a-WAsSe (atomic ratio W:As:Se = 6:5:89) by ML-r2SCAN (remark: a learned potential made the glass) => DC dielectric constant 9.1
Ti2ZrMo (space group P4/mmm) by ML-r2SCAN => estimated VBM–CBM gap 0.00 eV
Hf4Ta8C3N6 (space group P63/mmc) by ML-r2SCAN => ρ(300 K) 46.1 uOhm cm
SrScGa3 (space group Cmcm), Ga and Sc on each other's sites, charge: 0 by ML-r2SCAN => swap energy ΔE_swap for two nearby atoms 2.42 eV
Re(0001) on VSi-ended V3Si(001) (A15 structure) by ML-r2SCAN+rVV10 (remark: this method failed a lab check) => reversible work per unit area to separate the interface into two free surfaces 4.98 J/m²
P-3m1 Sb2Te(0001) on P42/mnm SnO2(101), fit 2 by ML-r2SCAN+rVV10 (remark: this method failed a lab check) => work per unit area to separate the interface into two free surfaces 0.61 J/m²
Ir (space group Fm-3m), dilute V dopant by ML-r2SCAN => E_sol relative to the pure solute element -2.01 eV
TaAsO5 (space group P21/c), Se on As's site by ML-r2SCAN with HSE06 band edges (remark: further charges may be stable) => acceptor level (-/0) above Ev 3.30 eV
amorphous Si43Ta40Sr9Al8 oxide by an ML model of a learned potential => density 4.52 g/cc
Cd2TiO4 (space group Pnma) by ML-r2SCAN => static dielectric constant 10.3
BAs (space group F-43m), B and As on each other's sites, charge: 0 by ML-r2SCAN => swap energy ΔE_swap for two nearby atoms 3.08 eV
MgV2F12 (space group Pm), 300 K by ML-r2SCAN+U => isotopically pure κph 1.03 W/m·K
Na2Sc2CuBiTe6 (space group P2/m) by ML-r2SCAN+rVV10 => hole mass 0.56 m0
Pb3Y4F18 (space group I-43m) by ML-r2SCAN => high-frequency dielectric constant ε∞ (r2SCAN) 2.80
film of PtSn2(111) [Fm-3m] on Nb2O5(100) [C2/c] by ML-r2SCAN+rVV10 with HSE06 band edges (remark: this method failed a lab check) => electron injection barrier 0.18 eV
Dy2AlInC2S2 (space group R-3m) by ML-HSE06, on the structure from r2SCAN+rVV10 => high-frequency dielectric constant (HSE06) 7.80
Ba3Mo2As4 (space group C2/m) by ML-r2SCAN => G 23.7 GPa
CuGa5Te8 (space group C2) by ML-r2SCAN+rVV10 => hole mass 0.52 m0
interface of In0.75Ga0.25As0.5P0.5 with InSb grown on InP(001) by ML-HSE06 with spin–orbit coupling (remark: this method failed a lab check) => Ec(InSb) - Ec(In0.75Ga0.25As0.5P0.5) 0.26 eV
AlAg electrode on a-HfSiO4, with 4.5 O/nm² at the interface by ML-r2SCAN (remark: a learned potential made the glass; this method failed a lab check) => effective work function of the metal on the dielectric 4.18 eV
PrMg2(111) [Fd-3m] with an Al(110) [Fm-3m] overlayer by ML-r2SCAN+rVV10 (remark: this method failed a lab check) => work per unit area to separate the interface into two free surfaces 2.16 J/m²
P3121 AlPO4(10-10) on P-43m Cu3TaS4(100) by ML-r2SCAN+rVV10 with HSE06 band edges => Ev(AlPO4) - Ev(Cu3TaS4) -5.04 eV
AgAlO2 (space group Pna21), Ag and Al on each other's sites, charge: 0 by ML-r2SCAN => swap energy ΔE_swap for two nearby atoms 3.15 eV
Li3CuTa3RhO12 (space group R3) by ML-HSE06 => estimated VBM–CBM gap 1.69 eV
Nb3V2Ag3 (space group Immm) by ML-r2SCAN => G 41.1 GPa
Sr5Ge2As (space group I4/mcm) by ML-r2SCAN => E_f -0.87 eV atom⁻¹
Ba2GeSbAs (space group P21/m) by ML-r2SCAN+rVV10 => estimated VBM–CBM gap 0.00 eV
Lu3O4 (space group Pbam), (100)-oriented surface, from the bulk band edges by ML-HSE06 => valence band maximum below the vacuum level 3.67 eV
SrSm2ZnO5 (space group Pnma) by ML-r2SCAN => hole mass 1.16 m0
MgZrO3 (space group R3c) by ML-r2SCAN (remark: without LO-TO splitting) => top zone-centre optical mode 742 cm-1
LiPrSnHPd2 (space group P4/mmm) by ML-r2SCAN => E_f -0.70 eV atom⁻¹
TaMo electrode on a-Al2O3 by ML-r2SCAN (remark: a learned potential made the glass) => unrelaxed Wad 2.64 J/m²